All results below come from a machine-learned surrogate that estimates what the named method would give; none is a calculation or measurement. Some random noise has been added.

Q: What is the surrogate HSE06 association energy (neutral defects, positive if bound) for a B–Te defect pair (B_i–Te_Si) in silicon-I? A: 1.3 eV.
The value we adopt for the surrogate r2SCAN interfacial segregation energy (energy at the preferred interface site, taking the semiconductor interior as zero) of a single Zr interstitial at the interface that SiGe(110) forms with VIr3 (remark: an idealized interface) is -2.4 eV.
Surrogate HSE06 predicts the stepwise interstitial binding energy for diamond-cubic Ge (Fd-3m) containing one Ru atom in an interstitial position attached to a vacant site bordered by four Se in substitutional positions (remark: all defects neutral) to be 1.38 eV.
Modelling the barium-nitrogen pair (Ba_Al–N_i) in AlAs with surrogate HSE06, one finds that the E_bind (positive means attraction) for neutral pair from neutral constituents is 1.1 eV.
For interstitial N next to interstitial W in diamond-cubic Ge (Fd-3m), the binding energy (neutral pair from neutral constituents, energy released on pairing) expected from surrogate HSE06 is 2.7 eV.
We report the surrogate r2SCAN interfacial segregation energy for an interstitial Hf atom at the boundary between Si(001) and a film of Ti2Pd3 (remark: an idealized interface) as -2.6 eV.
The short answer is that the surrogate HSE06 interstitial binding energy (relative to the existing neutral cluster and a distant neutral interstitial, positive if bound) for an interstitial Li atom bound to a vacant site bordered by three Ga in substitutional positions in diamond-cubic Ge (Fd-3m) is 1.25 eV.
In the surrogate HSE06 description of the W$_{i}$-H$_{O}$ complex in hafnon (hafnium(IV) silicate), the association energy for neutral defects (> 0 is attractive) is 3.45 eV.
